About these data: all values are estimated by a machine-learned model of the named method and are neither calculated nor measured. Some random noise has been added.

Note that the estimated r2SCAN best-site segregation energy for interstitial Sc at the interface of YCu5 (relaxed from COD 2106139) on Si(001) (remark: an idealized interface) is about -2.42 eV.
For reference, the estimated r2SCAN separation energy per unit area (after relaxation, impurity kept on the side that minimizes the energy) for Ag(111) deposited over a sheet density of 1.4e15 C atoms per cm² on Ru-terminated RuSi(111) (remark: not checked against measurements) is 1.2 J/m².
What does estimated r2SCAN give for the work of separation after relaxation of Ru(0001) on SrO(110) with a sheet density of 9.8e14 B atoms per cm² between them (remark: not checked against measurements)? 3.0 J/m².
[estimated r2SCAN] The relaxed work of separation (impurity left on the energetically preferred surface) for the interface between Ag(111) and NiSi2(111) containing O at a coverage of 0.86 ML (remark: not checked against measurements) is about 0.11 J/m².
If you need the binding energy (positive if they attract) (between neutral defects) for vanadium on a lattice site paired with a H interstitial defect in diamond cubic silicon (Fd-3m, cubic), estimated HSE06 gives 1.67 eV.
For the binding energy (positive if they attract) (between neutral defects) for the complex formed by a fluorine dopant on a tellurium site and a cobalt dopant on a zinc site (FTe–CoZn) in zinc telluride, the estimated HSE06 value is 0.43 eV.
Estimated HSE06 predicts the E$_b$ for neutral defects (> 0 is attractive) for Nb substituting for Si complexed with Ru at an interstitial site in zinc-blende Si$_{0.5}$Ge$_{0.5}$ (compositionally ordered alloy) to be 1.3 eV.
The E$_{bind}$ for neutral pair from neutral constituents (positive if bound) for Br on a lattice site complexed with N on a lattice site in Ge, according to estimated HSE06, is about 2.4 eV.
The estimated r2SCAN value of the segregation energy per dopant atom for GdSi (FeB type) on Si(110) with an interstitial W atom at the interface (remark: an idealized interface) is -4.40 eV.
The estimated HSE06 prediction for the binding energy (positive if they attract) (between neutral defects) of a Pd–Te defect pair (Pd_i–Te_As) in cubic BAs is 0.5 eV.
Next is Ir(111) bonded to SrO(110) with Cl at a coverage of 0.65 ML in between (remark: this method failed a lab check: a work of adhesion's change between two substrates), where estimated r2SCAN+rVV10 puts the relaxed work of adhesion at 1.09 J/m².
Within estimated r2SCAN, the segregation energy for the Ca0.8Ge0.2O1.2/SiGe(001) heterointerface hosting one Cr atom in an interstitial position (remark: an idealized interface; a learned potential made the glass) comes to about -1.5 eV.
